Within ML-r2SCAN+rVV10, non-crystalline HfO2-SrO-Al2O3 (24.4 mol% SrO and 11.1 mol% Al2O3, balance HfO2) (remark: a learned potential made the glass) is found to have an elastic modulus (E) of 115 GPa. Within ML-r2SCAN on a learned potential's paths, O migration by the vacancy mechanism in Ba3ScPu2O9 in P3m1 (charge: -2, path: the easiest) is found to have a diffusion barrier of 0.6 eV. Within ML-r2SCAN+rVV10, a-Ge32Sn68 (remark: a learned potential made the glass) is found to have a mass density of 6.0 g/cm³. YErO3 in Cmcm was studied in ML-r2SCAN meta-GGA, where its low-frequency dielectric constant equals 22. Sc12CoNi2Pd6Rh3 in Fmm2, orthorhombic was studied in ML-r2SCAN meta-GGA, where its predicted band gap E_g equals 0.0 eV. Within ML-HSE06 hybrid DFT, K2TlHg3P3S9 in P-3m1, trigonal is found to have a predicted band gap E_g of 2.7 eV. Mg vacancy in MgIn6V4O20 in P-1 (in the growth that favours it most) was studied in ML-r2SCAN with HSE06 band edges (remark: further charges may be stable), where its formation energy ΔE_f with the Fermi level at the center of the bandgap equals 3.1 eV. GaRuF6 in R-3, rhombohedral (temperature: 300) was studied in ML-r2SCAN meta-GGA, where its average lattice thermal conductivity κ_L at 300 K without isotope scattering (Boltzmann transport equation, r2SCAN) equals 13 W/(m·K).